Estimated by a model fitted to DFT

1. Os(10-10) on Ti(0001): ML-predicted r2SCAN+rVV10 work per unit area to separate the interface into two free surfaces 6.2 J/m2
2. ZrS(001) on BaTiF6(10-10): ML-predicted r2SCAN+rVV10 (remark: this method failed a lab check: work of separation) work per unit area to separate the interface into two free surfaces 0.5 J/m2
3. Mg3NF3(100) on SrCl2(111): ML-predicted r2SCAN+rVV10 work per unit area to separate the interface into two free surfaces 0.4 J/m2
4. BaHBr(001) on CdF2(111): ML-predicted r2SCAN+rVV10 work per unit area to separate the interface into two free surfaces 0.5 J/m2
5. Ta3Al2C(100) on Ni(100): ML-predicted r2SCAN+rVV10 work per unit area to separate the interface into two free surfaces 4.8 J/m2
6. Pnma NiSi(111) on P63/mmc Lu(10-10): ML-predicted r2SCAN+rVV10 work per unit area to separate the interface into two free surfaces 4.1 J/m2
7. interface between Au(001) and Si3N4(0001) (β-silicon nitride type): ML-predicted r2SCAN+rVV10 (remark: this method failed its lab check) reversible work per unit area to separate the interface into two free surfaces 1.1 J/m2
8. TiSb2(112) on rhombohedral MoS2(0001): ML-predicted r2SCAN+rVV10 (remark: this method failed a lab check: work of separation) work per unit area to separate the interface into two free surfaces 0.5 J/m2
9. Sr3V2O8(0001) on B6O(0001): ML-predicted r2SCAN+rVV10 work per unit area to separate the interface into two free surfaces 1.8 J/m2
10. FeSn(10-10) on Au(110): ML-predicted r2SCAN+rVV10 work per unit area to separate the interface into two free surfaces 2.3 J/m2
11. Se(10-10) on OsP2(010): ML-predicted r2SCAN+rVV10 work per unit area to separate the interface into two free surfaces 1.2 J/m2
12. Pnnm RuAs2(101) on Imma Zn2SnO4(001) [spinel (100)]: ML-predicted r2SCAN+rVV10 work per unit area to separate the interface into two free surfaces 1.6 J/m2